At the ML model of a learned potential level, amorphous Si<sub>0.45</sub>Al<sub>0.27</sub>Sr<sub>0.24</sub>Y<sub>0.04</sub>O<sub>1.605</sub> shows a density of 3.1 g/cm³.

According to an ML model of a learned potential, amorphous Ge<sub>0.06</sub>As<sub>0.2</sub>Sb<sub>0.08</sub>Se<sub>0.66</sub> has a density of 4.4 g/cm³.

According to an ML model of a learned potential, amorphous Ga<sub>0.08</sub>As<sub>0.5</sub>Te<sub>0.09</sub>Se<sub>0.33</sub> has a density of 4.6 g/cm³.

According to an ML model of a learned potential, amorphous Ge38Si6S29Se27 has a density of 3.7 g/cm³.

According to an ML model of a learned potential, amorphous Mg<sub>0.57</sub>Si<sub>0.3</sub>Ti<sub>0.13</sub>O<sub>1.43</sub> has a density of 2.9 g/cm³.

At the ML model of a learned potential level, amorphous SiAlO<sub>x</sub>N<sub>y</sub> (Si:Al = 53:47, O:N = 93:7) shows a density of 2.5 g/cm³.

At the ML model of a learned potential level, amorphous Si<sub>0.61</sub>La<sub>0.34</sub>Mg<sub>0.05</sub>O<sub>1.78</sub> shows a density of 3.8 g/cm³.

At the ML model of a learned potential level, amorphous Al<sub>0.55</sub>Si<sub>0.42</sub>Sr<sub>0.03</sub>O<sub>1.695</sub> shows a density of 2.6 g/cm³.

At the ML model of a learned potential level, amorphous Al<sub>0.11</sub>As<sub>0.11</sub>Se<sub>0.39</sub>S<sub>0.39</sub> shows a density of 3.3 g/cm³.

According to an ML model of a learned potential, amorphous Si33Ge13Te54 has a density of 4.4 g/cm³.

According to an ML model of a learned potential, amorphous Si<sub>0.72</sub>La<sub>0.28</sub>O<sub>1.86</sub> has a density of 3.4 g/cm³.

According to an ML model of a learned potential, amorphous Mg42Si38Al11La9 oxide has a density of 3.1 g/cm³.